Machine-learning estimates, not calculations

Compound  Symmetry  System  Method  Remark  Result
anatase titanium(IV) oxide  -  Y-Zr pair (Y_Ti–Zr_Ti)  ML-estimated HSE06  -  binding energy (positive if they attract) (Y_Ti(+1) + Zr_Ti(0) → Y_Ti–Zr_Ti(+1)) -0.02 eV
monoclinic zirconium(IV) oxide  -  C-Te pair (C_O–Te_O)  surrogate HSE06  shallow levels aren't counted  transition level below conduction band (+2/0) 2.36 eV
alpha-calcium difluoride  -  Be-Ga pair (Be_Ca–Ga_Ca)  ML-estimated HSE06  shallow levels aren't counted  transition level above valence band (-1/-2) 8.8 eV
aluminium nitride  -  Ca-Cl pair (Ca_Al–Cl_N)  surrogate HSE06  -  binding energy (positive if they attract) (Fermi level at the conduction band's bottom) 0.46 eV
monoclinic hafnium zirconate  Pc, No. 7  Mg-Si pair (Mg_Zr–Si_Zr), alloy with ordered site occupancy  ML-estimated HSE06  -  binding energy (positive if they attract) (Mg_Zr(0) + Si_Zr(+1) → Mg_Zr–Si_Zr(+1)) 1.17 eV
3C-carborundum  -  Sb-Te pair (Sb_C–Te_Si)  ML-predicted HSE06  -  binding energy (positive if they attract) (Sb_C(+1) + Te_Si(+2) → Sb_C–Te_Si(+3)) -1.37 eV
2H-tungsten(IV) sulfide  P63/mmc, No. 194  La-vacancy pair (La_W–V_S)  ML-HSE06  -  binding energy (positive if they attract) (La_W(-1) + v_S(0) → La_W–v_S(-1)) 0.81 eV
tetragonal hafnium(IV) silicate  I41/amd, No. 141  Cu-Ni pair (Cu_Si–Ni_i)  ML-estimated HSE06  shallow levels aren't counted  transition level above valence band (+3/+2) 0.19 eV
2H-WSe2  P63/mmc  Al on W's site next to a vacancy of W  ML-estimated HSE06  -  binding energy (positive if they attract) (between neutral defects) 1.34 eV
InGaZnO4  P2/m  Sc on In's site next to interstitial Mn, an ordered alloy  ML-predicted HSE06  -  binding energy (positive if they attract) (Sc_In(0) + Mn_i(+3) → Sc_In–Mn_i(+3)) 0.28 eV
tetragonal zirconium(IV) silicate  I41/amd, No. 141  Sr-W pair (Sr_Zr–W_Zr)  estimated HSE06  -  binding energy (positive if they attract) (Sr_Zr(-2) + W_Zr(-1) → Sr_Zr–W_Zr(-3)) -0.47 eV
gallium monoarsenide  -  As-Ti pair (As_Ga–Ti_Ga)  estimated HSE06  -  binding energy (positive if they attract) (As_Ga(+1) + Ti_Ga(+1) → As_Ga–Ti_Ga(+2)) -0.11 eV
CuAu-I ordered InGaAs2  P-4m2  Be on Ga's site next to interstitial Ni, an ordered alloy  ML-HSE06  shallow levels aren't counted  transition level above valence band (0/-1) 0.44 eV
zinc blende ZnS  -  Zr interstitial migration, singly positive  estimated r2SCAN  -  migration barrier 1.49 eV
rutile tin(IV) oxide  -  vacancy-Li pair (V_O–Li_i)  ML-estimated HSE06  shallow levels aren't counted  transition level above valence band (+3/+1) 1.97 eV
cubic diamond (carbon)  -  As-Cl pair (As_C–Cl_i)  ML-HSE06  -  binding energy (positive if they attract) (Fermi level at the valence band's top) -1.17 eV
wurtzite GaN  P63mc  Ge on Ga's site next to Re on Ga's site  ML-HSE06  shallow levels aren't counted  transition level above valence band (+3/+2) 1.14 eV
h-boron nitride  -  B-F pair (B_N–F_N)  ML-HSE06  shallow levels aren't counted  transition level above valence band (0/-1) 4.38 eV
zinc-blende InP  F-43m  As on P's site next to Na on In's site  ML-predicted HSE06  shallow levels aren't counted  transition level above valence band (0/-1) 0.35 eV
alpha-beryllium monoxide  -  La-vacancy pair (La_Be–V_O)  ML-estimated HSE06  shallow levels aren't counted  transition level above valence band (-1/-2) 8.31 eV
zinc monoxide  -  F-Te pair (F_O–Te_O)  ML-predicted HSE06  -  binding energy (positive if they attract) (Fermi level at mid-gap) 0.19 eV
β-gallium sesquioxide  -  N-O pair (N_O–O_i)  ML-HSE06  -  binding energy (positive if they attract) (N_O(-1) + O_i(0) → N_O–O_i(-1)) 0.58 eV
sinoite (disilicon dinitride oxide)  -  P-Li pair (P_Si–Li_i)  ML-predicted HSE06  -  binding energy (positive if they attract) (Fermi level at the conduction band's bottom) 0.72 eV
bixbyite scandium sesquioxide  -  Ba-Si pair (Ba_Sc–Si_Sc)  surrogate HSE06  -  binding energy (positive if they attract) (Ba_Sc(-1) + Si_Sc(+1) → Ba_Sc–Si_Sc(0)) 0.91 eV
polar orthorhombic hafnium(IV) oxide  Pca21, No. 29  Cd-H pair (Cd_Hf–H_i)  estimated HSE06  shallow levels aren't counted  transition level above valence band (+2/+1) 0.34 eV
cadmium(II) telluride  -  Ga-Ge pair (Ga_Cd–Ge_Cd)  ML-HSE06  -  binding energy (positive if they attract) (Fermi level at mid-gap) -0.07 eV
2H-moly disulfide  P63/mmc, No. 194  Al-Ge pair (Al_Mo–Ge_Mo)  ML-HSE06  -  binding energy (positive if they attract) (Al_Mo(-1) + Ge_Mo(0) → Al_Mo–Ge_Mo(-1)) 0.19 eV
cubic yttrium sesquioxide  Ia-3, No. 206  Be-O pair (Be_i–O_i)  estimated HSE06  -  binding energy (positive if they attract) (Be_i(+2) + O_i(+1) → Be_i–O_i(+3)) -0.56 eV
θ-aluminum(III) oxide  -  Al-vacancy-assisted migration of Al-site Ni, doubly negative  ML-estimated HSE06  -  migration barrier 2.83 eV
zinc-blende SiGe  F-43m  interstitial Li next to interstitial Li, an ordered alloy  estimated HSE06  -  binding energy (positive if they attract) (Fermi level at the valence band's top) -0.27 eV
α-quartz germanium(IV) oxide  -  K-Mn pair (K_i–Mn_i)  ML-estimated HSE06  shallow levels aren't counted  transition level above valence band (0/-1) 5.43 eV
bixbyite diindium trioxide  Ia-3, No. 206  defect pair of a Sr atom occupying an In lattice site and an interstitial vanadium atom  ML-HSE06  shallow levels aren't counted  transition level above valence band (+2/+1) 2.4 eV